These calculated values have been blurred a little, so none is exact

* monoclinic hafnium dioxide, C–Sr complex (C(O)–Sr(Hf)): approximate DFT-HSE06 (remark: the host may rearrange around C_O–Sr_Hf(+1)) (2+/+) thermodynamic transition level above the valence band edge 3.32 eV